Learned estimates of DFT results for materials that may not exist (not first-principles results)

We ran ML-r2SCAN on hafnium zirconium nitride (HfZr₅N₅) (space group C2/m, #12) and found that its bulk resistivity at room temperature is 40 μΩ cm.
We ran ML-r2SCAN on sodium strontium phosphide (Na₄SrP₂) (space group I4₁/amd, #141) and found that its low-frequency dielectric constant is 14.
When non-crystalline Si₀.₅₃Y₀.₄₇O₀.₉₃₈N₀.₅₅₁ is calculated with ML-r2SCAN (remark: a learned potential made the glass), the formation energy is -2.6 eV atom⁻¹.
We ran ML-r2SCAN on intermetallic Zr₃Ag₂Ga₉(123) surface (space group Immm, #71) and found that its work function is 4.4 eV.
We ran ML-r2SCAN+U on Fe2AlPbO6 (space group R3) and found that its effective mass of electrons is 1.3 mₑ.
When a hexagonal Pd₂Si (10-10)/tetragonal Ba₂OTe (001) Schottky contact is calculated with ML-r2SCAN+rVV10 with HSE06 band edges (remark: this method failed a lab check), the Schottky barrier Φ_n is 0.7 eV.
We ran ML-HSE06 + spin-orbit coupling on Hg0.3125Zn0.6875Se/AlP0.375Sb0.625 on InP(110) (remark: this method failed a lab check) and found that its valence band step from AlP₀.₃₇₅Sb₀.₆₂₅ to Hg₀.₃₁₂₅Zn₀.₆₈₇₅Se is -0.7 eV.
We ran ML-r2SCAN+rVV10 with HSE06 band edges on a monoclinic TiO (20-1)/cubic BP (110) Schottky contact (remark: this method failed a lab check) and found that its Schottky barrier Φ_n is 1.3 eV.
When a neutral vacancy on the O sublattice in calcium lanthanum iridium oxide (CaLa₂IrO₆) (space group P2₁/c, #14) (O-rich) is calculated with ML-r2SCAN, the formation enthalpy is 4.2 eV.
We ran ML-r2SCAN on the (001) surface plane of indium lead selenide (In₂PbSe₄) (space group P2/m, #10) and found that its IP is 4.8 eV.
We ran ML-r2SCAN+rVV10 on BL Ta₂Te (remark: this method failed a lab check) and found that its reversible work of separation per unit interface area is 0.52 J/m².
We ran ML-r2SCAN+rVV10 on Fr2Cs4Hf3Br18 (space group P-1) and found that its effective mass (holes) is 6 mₑ.